compound, symmetry, functional, remark, result
monoclinic Sr2GaSn3, Cm, ML-r²SCAN, -, interband ε2 (1 eV) 23.2
orthorhombic Sc2Ni3Zn5, Ibam, ML-r²SCAN, -, magnetisation 0.027 T
rhombohedral Zn2As2Se6, R-3, ML-r2SCAN+rVV10, -, predicted least direct gap slope with log volume -0.40 eV
hexagonal Sr3Mg2V12Pd21Au4, P-62m, ML-r²SCAN, -, colour CIELAB (L*) 79.2
TiO2-SrO glass (molar ratio 53:47), -, ML-r2SCAN+rVV10, a learned potential made the glass, mean coordination of the cations 6.07
monoclinic Ti6H16N6O6, P21/c, ML-r2SCAN+rVV10, -, electron density of states mass 5.8 m_e
hexagonal PaNiAs, P-6m2, ML-r²SCAN, -, net magnetic moment 0.001 μB per atom
orthorhombic GeSbSe, Cmm2, ML-r2SCAN+rVV10, -, predicted least direct gap slope with log volume 1.97 eV